Machine-learning estimates, not calculations

ML-estimated HSE06 gives the N_i-Na_i pair in 4H-SiC (space group P63mc) (remark: shallow levels aren't counted) a ε(+2/+1) − E_V of 0.45 eV. ML-predicted HSE06 predicts that Ge on C's site next to interstitial Cl in C (space group Fd-3m) has a binding energy of the complex formed via Ge_C(0) + Cl_i(+1) → Ge_C–Cl_i(+1) of 0.12 eV. surrogate HSE06 predicts that the C_Al-Mo_Al pair in theta-Al2O3 (space group C2/m) (remark: shallow levels aren't counted) has a thermodynamic +1/0 level above the valence band of 4.19 eV. ML-estimated HSE06 predicts that the 1NN complex of Ag occupying one Zr site with a single In atom replacing Zr in monoclinic ZrO2 has an equilibrium binding energy at mid-gap of -0.39 eV. ML-estimated HSE06 predicts that Mo on B's site next to interstitial Na in h-BN (space group P63/mmc) (remark: shallow levels aren't counted) has a +1/0 thermodynamic level (from VBM) of 3.23 eV. ML-HSE06 gives the Sc_Hf-Si_Hf pair in m-HfO2 (remark: shallow levels aren't counted) a position of the 0/-1 level above the VBM of 0.98 eV. estimated HSE06 predicts that substitutional F on the S site and Ag at a site normally held by Mo side by side in bulk 2H-MoS2 has a binding energy of the neutral pair of 1.7 eV. estimated HSE06 predicts that a nearest-neighbor pair of Zn on the Hf site and Ga in place of one Hf atom in HfZrO4 (space group Pc) (an ordered alloy) (remark: shallow levels aren't counted) has a position of the -1/-3 level above the VBM of 1.5 eV. estimated HSE06 gives Si on the O sublattice in the first coordination shell of the F_O substitutional defect in InGaZnO4 (space group P2/m) (an ordered alloy) a binding energy at E_F = the valence band's top of -2.69 eV. surrogate HSE06 predicts that an interstitial C atom paired with an extra Li atom between lattice sites at nearest-neighbour distance in diamond-cubic Ge (space group Fd-3m) has a binding energy (positive if they attract) (C_i(0) + Li_i(+1) → C_i–Li_i(+1)) of 0.65 eV. surrogate HSE06 gives substitutional Y on the Ga site paired with one Fe atom in place of a host Ga atom at nearest-neighbour distance in wurtzite GaN (remark: shallow levels aren't counted) a 0/-1 charge-state transition energy above the VBM of 2.7 eV. ML-estimated HSE06 predicts that substitutional Ga on the N site and an empty Al lattice site side by side in wurtzite AlN (space group P63mc) has a binding energy (positive if they attract) (Fermi level at the valence band's top) of 6.19 eV. ML-estimated HSE06 predicts that the Cu_i defect and Br occupying one O site on neighbouring sites in bixbyite Sc2O3 (remark: shallow levels aren't counted) has a transition level above valence band (0/-2) of 5.33 eV. ML-estimated HSE06 predicts that cadmium replacing a zinc atom next to a phosphorus atom occupying an oxygen site in wurtzite ZnO has a binding energy with the Fermi level at mid-gap of 0.28 eV. ML-estimated HSE06 predicts that the Mn_i-Na_i complex in diamond cubic Si (space group Fd-3m) has a binding energy (positive if they attract) (Mn_i(0) + Na_i(+1) → Mn_i–Na_i(+1)) of 0.26 eV. ML-estimated r2SCAN gives diffusing Pt interstitials carrying total charge +1 in ZnSe (space group F-43m) (zinc-blende) a diffusion barrier of 0.41 eV. ML-predicted HSE06 predicts that Zn on In's site next to a vacancy of O in bixbyite In2O3 (space group Ia-3) has a binding energy (positive if they attract) (between neutral defects) of 3.15 eV. ML-predicted HSE06 gives substitutional Ca on the Zn site with one Nb atom in place of a host Zn atom as its nearest neighbour in zinc-blende ZnS (remark: shallow levels aren't counted) a ε(0/-1) measured down from the conduction band edge of 0.3 eV. estimated HSE06 gives Be on Ga's site next to Ge on Ga's site in cubic GaAs a complex binding energy for total charge 0 of 0.27 eV. ML-estimated r2SCAN predicts that migration of interstitial S in SiGe (space group F-43m) (ordered zinc-blende, charge -2) has a diffusion barrier of 1.25 eV. ML-HSE06 gives Ni on Ga's site next to interstitial Li in β-Ga2O3 a binding energy (positive if they attract) (Fermi level at the host's own trapped hole's level) of -0.25 eV. ML-estimated HSE06 predicts that C on F's site next to C on F's site in CaF2 (space group Fm-3m) has a binding energy (positive if they attract) (C_F(0) + C_F(0) → C_F–C_F(0)) of 5.19 eV. ML-r2SCAN gives Ca_i in the +2 charge state in BAs (space group F-43m) (zinc-blende) a rate-limiting migration barrier of 1.94 eV. ML-estimated HSE06 predicts that a single P vacancy and a single Fe atom replacing In on neighbouring sites in zinc-blende InP (space group F-43m) (remark: shallow levels aren't counted) has a thermodynamic +2/0 level above the valence band of 0.5 eV. surrogate HSE06 predicts that a complex of a missing silicon atom and a chromium atom at an interstitial site in beta-Si3N4 has an energy lowering upon pairing, v_Si(0) + Cr_i(+2) → v_Si–Cr_i(+2) of 4.57 eV. ML-HSE06 gives the 1NN complex of one F atom in place of a host O atom with Li at an interstitial site in rutile TiO2 (space group P42/mnm) (remark: shallow levels aren't counted) a thermodynamic charge transition level (+2/+1) from the valence band of 3.14 eV. ML-estimated HSE06 gives Ta on the Sn sublattice next to one Ti atom in place of a host Sn atom in rutile SnO2 (space group P42/mnm) (remark: shallow levels aren't counted) a thermodynamic charge transition level (+2/+1) from the valence band of 0.08 eV. ML-predicted HSE06 gives the first-neighbour pair formed by an extra Co atom between lattice sites and one Cl atom in place of a host Te atom in zinc-blende ZnTe a binding energy with the Fermi level at the conduction band's bottom of 0.58 eV.